| Crystal | Symmetry | Case | Functional | Remark | Result |
|---|---|---|---|---|---|
| Hg(OH)F | P2_12_12_1 | - | ML-DFT (r2SCAN) | without LO-TO splitting | ω_max(Γ) 2907 cm⁻¹ |
| amorphous B0.8Ba0.2O1.4 on InP | - | - | ML-r2SCAN with hybrid band edges | a learned potential made the glass; this method failed a lab check | conduction band offset (B0.8Ba0.2O1.4 relative to InP) 3.8 eV |
| Sc6N5F | C2/m | - | ML-DFT (r2SCAN) | - | K0 188 GPa |
| Ga3GdO6 | P-1 | interstitial O | ML-hybrid DFT (HSE06) | further charges may be stable | (+/0) thermodynamic transition level above the valence band edge 1.1 eV |
| non-crystalline Si–Al–O–N (24 at.% Si, 14.7 at.% Al, 44.2 at.% O and 17.2 at.% N) | - | - | ML-DFT (r2SCAN) | a learned potential made the glass | formation energy E_f -2.4 eV atom⁻¹ |
| SnO(PO4) | Cc | - | ML-hybrid DFT (HSE06) | - | predicted band-gap energy 3.8 eV |
| In2P3N7 (110) | Cmc2_1 | - | ML-DFT (r2SCAN) | - | γ_surf 1.1 J m-2 |
| W3Yb2O5As | P4/mmm | - | ML-DFT (r2SCAN) | - | plasma frequency 2.0 eV |
| CaNi2O6 | C2 | - | ML-DFT (r2SCAN) | without LO-TO splitting | ω_max(Γ) 837 cm⁻¹ |
| BaIrCuGa2 | P4/mmm | - | ML-DFT (r2SCAN) | - | formation energy -0.5 eV atom⁻¹ |
| Fe5Si3 | P4/mmm | (103) surface | ML-DFT (r2SCAN) | - | γ_surf 1.8 J m-2 |
| Ba13BiSb5O3 | R3m | neutral Ba vacancy, Ba-rich | ML-r2SCAN+U | - | formation energy 1.4 eV |
| Ir(001) on Ti-ended Ti2SC(0001) (211 MAX structure) | - | - | ML-r2SCAN+rVV10 | this method failed a lab check | ideal work of separation 6.3 J m-2 |
| Y2CoPdGe4 | Ibam | - | ML-DFT (r2SCAN) | - | plasma frequency 3.0 eV |
| BaSnVF6 | P1 | - | ML-r2SCAN+U | - | formation energy -3.2 eV atom⁻¹ |
| junction between In0.0625Al0.9375As0.3125Sb0.6875 and In0.3125Al0.375Ga0.3125As0.3125Sb0.6875, strained to GaSb (001) | - | - | ML-HSE06 + spin-orbit coupling | this method failed a lab check | valence band step from In0.3125Al0.375Ga0.3125As0.3125Sb0.6875 to In0.0625Al0.9375As0.3125Sb0.6875 -0.2 eV |